# Surrogate-model predictions for known or invented materials (not simulated directly)

When Y5Cu2NiRh3 (P4mm) is calculated with ML-DFT (r2SCAN), the shear modulus is 34.7 GPa.
When Pr2Ni9Ge3Pt6 (I4/mmm) is calculated with ML-DFT (r2SCAN) (remark: 4f levels left out), the predicted band gap is 0.00 eV.
When Sc7Mn4VCo3O23 (P31m) is calculated with ML-r2SCAN+U and PBEsol+U, the static permittivity is 18.6.
We ran an ML model of the study of a defect (r2SCAN, against HSE06's band edges) on a vacancy on the N sublattice in C15H17NO2 (P2_1/c) (remark: further charges may be stable) and found that its defect's formation energy in mid-gap, under the growth that favours it is 1.56 eV.
When a-Y48.7O7.7N43.6 is calculated with ML-r2SCAN+rVV10 (remark: a learned potential made the glass), the density is 5.03 g/cm³.
We ran ML-HSE06+SOC on the GaAs0.625P0.375–In0.25Ga0.75Sb heterointerface, (001) orientation, at the in-plane lattice constant of Zn0.375Cd0.625Se (remark: this method failed a lab check) and found that its electron barrier from the first layer into the second is 0.38 eV.
We ran ML-DFT (r2SCAN) on the (411) surface of Ni6Zn7O16 (I-43d) and found that its surface energy is 1.27 J/m2.
We ran ML-DFT (r2SCAN) on SrPt2Zn3 (C2/m) and found that its plasma frequency is 4.06 eV.
We ran ML-hybrid DFT (HSE06) on Ir incorporated on the vanadium sublattice in Zn4V2O9 (P2_1) (remark: further charges may be stable) and found that its transition level above valence band (0/-1) is 2.45 eV.
We ran ML-r2SCAN+rVV10 on a Ba4As2O(010) slab (Cmce) and found that its ionization energy is 2.89 eV.
When Fr6RbMgScSb4 (P4/nmm) (temperature: 300) is calculated with ML-DFT (r2SCAN), the mean lattice thermal conductivity with one isotope of each element at 300 K by the Boltzmann equation in r2SCAN is 0.34 W/(m K).
When P63/mmc WS2(0001) on Pm-3m BaSnO3(100) is calculated with ML-r2SCAN+rVV10 (remark: this method failed a lab check), the work of separation is 0.52 J/m².